Surrogate-model predictions for possibly hypothetical materials (not calculations)

interface of In0.6875Al0.3125As0.75P0.25 with MgS0.3125Se0.6875, strained to ZnTe (001)
functional: ML-HSE06 + SOC
remark: this method failed a lab check
CBO (MgS0.3125Se0.6875 relative to In0.6875Al0.3125As0.75P0.25): 0.8 eV

HgGa4As4Te [P-1]
functional: ML-r2SCAN+rVV10
remark: without LO-TO splitting
top zone-centre optical mode: 271 cm^-1

ordered CdSe0.5S0.5(11-20) surface [R3m]
functional: ML-r2SCAN+rVV10
VBM depth below vacuum: 6.1 eV

Ca2TaZn16 [R3m]
functional: ML-r²SCAN
shear elastic modulus: 51 GPa

BaMn2F6 [P-31m]
functional: ML-r2SCAN+U+rVV10
electron effective mass m*: 0.5 m_e

P4132 Ta3Al2C(110) on I4/mcm BaO2(112)
functional: ML-r2SCAN+rVV10 with HSE06 band edges
remark: this method failed a lab check
barrier height ΦBn: 1.4 eV

non-crystalline HfO2-Na2O-Y2O3-SrO (molar ratio 55.3:25.7:5.9:13.2)
functional: ML-r2SCAN with HSE06's shift
remark: a learned potential made the glass; this method failed a lab check
predicted Tauc band gap: 5.1 eV

ScGaHfO5 [Pnma]
functional: ML-r2SCAN and r2SCAN+rVV10
ε∞: 4.0

ordered Ta2.5Nb0.5Sn [P-4m2]
functional: ML-r²SCAN
enthalpy of formation: -0.1 eV/atom

Cs2Cr2O7(01-2) surface [C2/c], from the bulk band edges
functional: ML-r2SCAN+U
VBM depth below vacuum: 7.3 eV

crystalline W3MoN4–HfO2 interface
functional: ML-r²SCAN
remark: a learned potential made the glass
unrelaxed Wad: 1.7 J m⁻²

SrSn0.75Ge0.25O3/K0.5Ag0.5NbO3 on AgNbO3(001)
functional: an ML model of a dielectric-dependent hybrid + SOC
remark: this method failed a lab check
CBO (K0.5Ag0.5NbO3 relative to SrSn0.75Ge0.25O3): -0.7 eV

Bi(0001) in contact with ZrO2(210) (polar orthorhombic hafnia structure)
functional: ML-r2SCAN+rVV10 with HSE06 band edges
barrier height ΦBn: 2.2 eV

Mg5Al6O14 [P-1]
functional: ML-r2SCAN+rVV10
hole effective mass mh*: 5 m_e

ZrScCrAgAuSe6 [P4_122]
functional: ML-r²SCAN
shear elastic modulus: 20 GPa

LaSiO3F [P-62c]
functional: ML-r²SCAN
electron effective mass m*: 20 m_e